{"compound": "K2TlPu3O12", "space_group": "P21", "method": "ML-r2SCAN+U and HSE06", "frequency of the most intense IR-active phonon [1/cm]": 560}
{"compound": "CaNi4O5", "space_group": "C2/m", "method": "ML-r2SCAN+U and HSE06", "frequency of the most intense IR-active phonon [1/cm]": 373}
{"compound": "FrMg4Cr2FeI15", "space_group": "P-1", "method": "ML-r2SCAN+rVV10 and HSE06", "frequency of the most intense IR-active phonon [1/cm]": 219}
{"compound": "Tb3HgSe2SN3O6", "space_group": "C2/m", "method": "ML-r²SCAN", "frequency of the most intense IR-active phonon [1/cm]": 942}